Estimated by a model fitted to DFT

Formula & Functional & Remark & Ideal work of separation [J/m^2] \\
\hline
Ru (10$\bar{1}$1)/RbTbSe$_{2}$ (10$\bar{1}$4) interface & ML-predicted r2SCAN+rVV10 & this method failed a lab check: work of separation & 1.58 \\
ZrH$_{2}$ (101)/LaOCl (001) interface & ML-predicted r2SCAN+rVV10 & this method failed a lab check: work of separation & 0.43 \\
RbAgO (110)/Bi$_{2}$Te$_{3}$ (0001) interface & ML-predicted r2SCAN+rVV10 & - & 0.33 \\
ThRh$_{3}$ (110)/InP (110) interface & ML-predicted r2SCAN+rVV10 & this method failed a lab check: work of separation & 3.63 \\
YNi$_{2}$ (100)/Y$_{2}$BiO$_{2}$ (001) interface & ML-predicted r2SCAN+rVV10 & - & 2.2 \\
MgCu$_{2}$ (100)/PtS (101) interface & ML-predicted r2SCAN+rVV10 & this method failed a lab check: work of separation & 2.29 \\
NiAl (110)/Pb$_{3}$O$_{4}$ (100) interface & ML-predicted r2SCAN+rVV10 & this method failed a lab check: work of separation & 2.45 \\
Ta$_{5}$N$_{6}$ (0001)/body-centered cubic W (100) interface & ML-predicted r2SCAN+rVV10 & - & 2.97 \\
P63/mmc Co(0001) on Pm-3n Nb3Pt(111) & ML-predicted r2SCAN+rVV10 & - & 4.01 \\
Fm-3m Rh(100) on P6/mmm ThIr5(0001) & ML-predicted r2SCAN+rVV10 & - & 5.31 \\
In(101)/RbLaS2(0001) stack & ML-predicted r2SCAN+rVV10 & this method failed a lab check: work of separation & 0.21 \\
CuRhO$_{2}$ (10$\bar{1}$4)/Pr$_{2}$O$_{2}$Te (101) interface & ML-predicted r2SCAN+rVV10 & - & 1.53 \\
HfRu (110)/hexagonal Co (0001) interface & ML-predicted r2SCAN+rVV10 & - & 4.24 \\
CuMnAs (001)/cubic CsPbBr$_{3}$ (100) interface & ML-predicted r2SCAN+rVV10 & this method failed a lab check: work of separation & 0.91 \\
ZrRu (100)/BAs (110) interface & ML-predicted r2SCAN+rVV10 & this method failed a lab check: work of separation & 3.55 \\
Pm-3m SrMg(110) on Pm-3n Mo3Si(100) & ML-predicted r2SCAN+rVV10 & - & 2.24 \\